Machine-learning estimates, not calculations

crystal; symmetry; system; functional; remark; result
HfSiO4; I41/amd; 0 state of Sb_int, zircon-type; surrogate r2SCAN; -; migration enthalpy 0.45 eV
HfZrO4; Pc; 1NN complex of one N atom in place of a host O atom with B substituting for Zr, an ordered alloy; ML-estimated HSE06; shallow levels aren't counted; transition level below conduction band (+4/+3) 4.13 eV
TiO2; -; Lu(i) in charge state +3, rutile; estimated HSE06; -; migration barrier 1.62 eV
silicon; -; complex of a Co atom at an interstitial site and a Fe_i interstitial; estimated HSE06; -; binding energy in the neutral charge state 0.34 eV